{"compound": "RbNdS2(10-14) grown on Nb2AlC(0001)", "method": "ML-r2SCAN+rVV10", "remark": "this method failed a lab check", "work of interfacial separation [J m-2]": 1.8}
{"compound": "CuAl in contact with Al2O3", "method": "ML-r2SCAN", "remark": "a learned potential made the glass; this method failed a lab check", "effective gate work function φm,eff [eV]": 3.8}
{"compound": "monoclinic Ca6Zn7CdSbAs10", "space_group": "Cm, #8", "method": "ML-DD-RSH-CAM with spin-orbit coupling", "predicted energy band gap [eV]": 0.6}
{"compound": "Hf-terminated SrHfO3(010) (orthorhombic perovskite structure)–Cu3Au(111) interface", "method": "ML-r2SCAN+rVV10", "remark": "this method failed a lab check", "work of separation (WoS) [J m-2]": 1.1}